Estimated by a model fitted to DFT

Task: estimate the ML-r2SCAN+rVV10 result for MnAl(001) (P4/mmm)/Al(100) (Fm3̄m).
Answer: work of separation W_sep 4.3 J/m2

Q: What does ML-r2SCAN+rVV10 give for Im-3m Na(100) on P6222 TaGe2(0001)?
A: The work of separation W_sep is 1.1 J/m2.

Task: estimate the ML-r2SCAN+rVV10 result for YMg(100) (Pm3̄m)/Ca₄Al₆O₁₃(100) (I4̄3m) (remark: this method failed a lab check: work of separation).
Answer: work of separation W_sep 1.6 J/m2

Q: What does ML-r2SCAN+rVV10 give for Pm-3m LaCd(100) on Pnma CaTiO3(001) (remark: this method failed a lab check: work of separation)?
A: The work of separation W_sep is 1.7 J/m2.

Task: estimate the ML-r2SCAN+rVV10 result for Cu₃Sn(100) (Pmmn)/Ta₂N(101̄0) (P3̄1m).
Answer: work of separation W_sep 3.1 J/m2

Task: estimate the ML-r2SCAN+rVV10 result for Na(110) (Im3̄m)/NaScO₂(101̄4) (R3̄m) (remark: this method failed a lab check: work of separation).
Answer: work of separation W_sep 0.3 J/m2

Task: estimate the ML-r2SCAN+rVV10 result for CoGa(110) (Pm3̄m)/Cr₃C(010) (Pnma).
Answer: work of separation W_sep 4.7 J/m2

Task: estimate the ML-r2SCAN+rVV10 result for BN(0001) (P6₃/mmc)/AgInSe₂(103) (I4̄2d).
Answer: work of separation W_sep 0.2 J/m2

Q: What does ML-r2SCAN+rVV10 give for ZrO₂(001) (P4₂/nmc)/Ca₂Sn(001) (Pnma)?
A: The work of separation W_sep is 1.3 J/m2.

Task: estimate the ML-r2SCAN+rVV10 result for CuInSe₂(110) (I4̄2d)/ThO₂(110) (Fm3̄m).
Answer: work of separation W_sep 1.1 J/m2

Task: estimate the ML-r2SCAN+rVV10 result for YIr₂(100) (Fd3̄m)/ZrGe₂(010) (Cmcm).
Answer: work of separation W_sep 4.1 J/m2

Q: What does ML-r2SCAN+rVV10 give for CdP₂(110) (Pna2₁)/BiTaO₄(010) (Pnna)?
A: The work of separation W_sep is 0.8 J/m2.